ML-DFT-r2SCAN predicts that Na2MgSiTe4 in Pmn21 (remark: without LO-TO splitting) has a highest zone-center phonon frequency of 359 cm-1.
ML-r2SCANh gives Zn7Cd8TcSi16P32 in C2 (remark: without LO-TO splitting) a highest zone-center phonon frequency of 517 cm-1.
ML-r2SCAN+U predicts that ZnNa4O3 in Cc (remark: without LO-TO splitting) has a highest zone-center phonon frequency of 559 cm-1.
ML-DFT-r2SCAN gives Ta4TiFeSi3 in P-6m2 (remark: without LO-TO splitting) a highest zone-center phonon frequency of 426 cm-1.
ML-DFT-r2SCAN predicts that Ba4Nb2O9 in P-6 (remark: without LO-TO splitting) has a highest zone-center phonon frequency of 793 cm-1.
ML-r2SCAN+rVV10 predicts that C13H9N4S3 in P-1 (remark: without LO-TO splitting) has a highest zone-center phonon frequency of 3182 cm-1.
ML-r2SCAN+U predicts that AlFeSc2O6 in P1 (remark: without LO-TO splitting) has a highest zone-center phonon frequency of 686 cm-1.
ML-DFT-r2SCAN predicts that Na5Lu7Mo4O25 in P1 (remark: without LO-TO splitting) has a highest zone-center phonon frequency of 912 cm-1.
ML-r2SCAN+rVV10 predicts that RaAgAs in P63/mmc (remark: without LO-TO splitting) has a highest zone-center phonon frequency of 149 cm-1.
ML-DFT-r2SCAN gives YN in P63/mmc (remark: without LO-TO splitting) a highest zone-center phonon frequency of 494 cm-1.
ML-DFT-r2SCAN predicts that WAgGe3 in Pnma (remark: without LO-TO splitting) has a highest zone-center phonon frequency of 262 cm-1.
ML-r2SCAN+rVV10 predicts that TaCuLiKS4 in Ama2 (remark: without LO-TO splitting) has a highest zone-center phonon frequency of 471 cm-1.
ML-DFT-r2SCAN predicts that LaBiTe3 in C2 (remark: without LO-TO splitting) has a highest zone-center phonon frequency of 141 cm-1.
ML-DFT-r2SCAN gives diiron nitride in I4/mcm (remark: without LO-TO splitting) a highest zone-center phonon frequency of 603 cm-1.
ML-PBE0 gives GaAcSrSiO6 in P4_2/mmc (remark: without LO-TO splitting) a highest zone-center phonon frequency of 839 cm-1.
ML-DFT-r2SCAN gives Ga2Te3 in Cc (remark: without LO-TO splitting) a highest zone-center phonon frequency of 233 cm-1.